RhPd14Sb (Amm2) by ML-r2SCAN → minimum unscreened plasma energy over polarizations 3.02 eV
LaY2Bi3 (P-3m1) by ML-r2SCAN+rVV10 → fraction of incident sunlight absorbed by an opaque specimen 58.9 %
C26H36N4O8Li (No. 4) by ML-r2SCAN+rVV10 → hydrostatic pressure coefficient of the energy gap -43 meV/GPa
Sn3I4Br2 (No. 70) by ML-r2SCAN + spin-orbit coupling → valence-band spin-splitting coefficient α 0.0000 eV Å